Machine-learning estimates, not calculations

Formula; Space group; System; Method; Remark; Result
monoclinic HfO2; -; pair made of interstitial oxygen and hafnium-site aluminum; surrogate hybrid DFT (HSE06); shallow levels aren't counted; (2+/+) CTL above the VBM 0.38 eV
alpha-GaN; -; pair made of gallium-site tin and gallium-site lithium; ML-estimated hybrid DFT (HSE06); -; pair binding energy (positive if bound) for (Li_{Ga}-Sn_{Ga})^+ from Li_{Ga}^0 + Sn_{Ga}^+ 0.26 eV
monoclinic O2Zr; -; pair made of interstitial oxygen and zirconium-site zinc; ML-predicted hybrid DFT (HSE06); -; pair binding energy (positive if bound) for (Zn_{Zr}-O_{i})^2+ from Zn_{Zr}^0 + O_{i}^2+ 1.27 eV
orthorhombic N2OSi2; No. 36; C_{i} diffusion, orthorhombic, -2 charge state; estimated hybrid DFT (HSE06); -; migration barrier 2.21 eV
SiC; P63mc; Zn migration by the vacancy mechanism, 4H, on Si's site, paired with a vacancy of Si, charge -2; ML-DFT (r2SCAN); -; migration barrier 3.68 eV
monoclinic GaInO4Zn; No. 10; As_{i} diffusion, ordered crystalline, +5 charge state; ML-DFT (r2SCAN); -; migration barrier 1.96 eV
α-quartz O2Si; No. 154; pair made of silicon-site hafnium and silicon-site boron; surrogate hybrid DFT (HSE06); -; pair binding energy (positive if bound) for (B_{Si}-Hf_{Si})^0 from B_{Si}^0 + Hf_{Si}^0 0.52 eV
bixbyite In2O3; No. 206; pair made of oxygen-site tellurium and indium-site tin; surrogate hybrid DFT (HSE06); shallow levels aren't counted; (3+/+) CTL above the VBM 0.91 eV
monoclinic HfO4Zr; No. 7; pair made of oxygen-site sulfur and zirconium-site aluminum, modeled as an ordered alloy; ML-estimated hybrid DFT (HSE06); shallow levels aren't counted; (5+/3+) CTL below the CBM 4.25 eV
wurtzite AlN; -; pair made of aluminum-site lanthanum and aluminum-site indium; ML-estimated hybrid DFT (HSE06); shallow levels aren't counted; (+/0) CTL below the CBM 5.05 eV
diamond cubic Si; No. 227; pair made of substitutional palladium and substitutional palladium; ML-hybrid DFT (HSE06); -; pair binding energy (positive if bound) for (Pd_{Si}-Pd_{Si})^0 from Pd_{Si}^0 + Pd_{Si}^0 1.27 eV
beta-Ga2O3; -; pair made of an interstitial nitrogen atom and gallium-site zinc; ML-hybrid DFT (HSE06); -; pair binding energy (positive if bound) for Fermi level at the conduction band minimum -0.31 eV